These calculated values have been blurred a little, so none is exact

At the approximate HSE06 level, In_{Zn}–Cl_{Se} in ZnSe shows an E_bind (isolated defects minus complex) for Cl_{Se}[+1] + In_{Zn}[+1] + 2 e⁻ ⇌ (Cl_{Se}-In_{Zn})[0] of 0.77 eV. According to approximate HSE06, Hf_{Ga}–C_{O} in β-Ga₂O₃ (remark: the host may rearrange around C_O–Hf_Ga(+3); the host may rearrange around C_O(+2)) has an E_bind (isolated defects minus complex) for C_{O}[+2] + Hf_{Ga}[+1] ⇌ (C_{O}-Hf_{Ga})[+3] of -1.21 eV. At the approximate HSE06 level, Mg_{Zn}–Al_{Ga} in InGaZnO₄ (space group P2/m) (compositionally ordered alloy) shows an E_bind (isolated defects minus complex) for Al_{Ga}[0] + Mg_{Zn}[0] ⇌ (Al_{Ga}-Mg_{Zn})[0] of 0.3 eV. At the approximate HSE06 level, V_{N}–Sn_{Ga} in GaN shows an E_bind (isolated defects minus complex) for neutral defects of 1.61 eV. At the approximate HSE06 level, F on O's site next to interstitial H in theta-Al2O3 (space group C2/m) shows an E_bind (isolated defects minus complex) for neutral defects of 3.46 eV. According to approximate HSE06, La_{Zr}–Al_{Zr} in monoclinic ZrO₂ has an E_bind (isolated defects minus complex) for Fermi energy at mid-gap of 0.46 eV. At the approximate HSE06 level, Hf_{Si}–Al_{Si} in low quartz (SiO₂) (remark: the host may rearrange around Al_Si–Hf_Si(+1)) shows an E_bind (isolated defects minus complex) for Al_{Si}[+1] + Hf_{Si}[0] ⇌ (Al_{Si}-Hf_{Si})[+1] of 0.1 eV. According to approximate HSE06, Si_{Sc}–F_{O} in bixbyite Sc₂O₃ has an E_bind (isolated defects minus complex) for neutral defects of 1.92 eV.